# Values estimated by a neural network for materials that may not exist (not simulated directly)

Compound  Symmetry  System  Theory  Remark  Trap level E_t − E_v (0/1-) [eV]
TeO₂  Fdd2, no. 43  substitutional nitrogen impurity at the tellurium site (NTe)  ML-r2SCAN with HSE06 band edges  further charges may be stable  1.40
SrMg₂Bi₂  P-3m1, no. 164  magnesium-site vacancy (VMg)  ML-DFT-HSE06  further charges may be stable  0.00
SnHPO₄  P2₁/c, no. 14  substitutional nitrogen impurity at the oxygen site (NO)  ML-r2SCAN+rVV10 with HSE06 band edges  further charges may be stable  1.03
rock salt RaO  -  substitutional vanadium impurity at the radium site  ML-r2SCAN with HSE06 band edges  further charges may be stable  3.05
Ca₄B₆O₁₃  I-43m, no. 217  hydrogen interstitial (Hᵢ)  ML-DFT-HSE06  further charges may be stable  4.15
triclinic CaSi₂O₅  -  substitutional lithium impurity at the calcium site (LiCa)  ML-r2SCAN with HSE06 band edges  further charges may be stable  1.53
Cu₂ScSiSe₃F  Cm, no. 8  substitutional chromium impurity at the scandium site (CrSc)  ML-DD-RSH-CAM  further charges may be stable  0.71
ZnV₂O₆  C2/m, no. 12  vanadium-site vacancy (v(V))  ML-r2SCAN with HSE06 band edges  further charges may be stable  1.69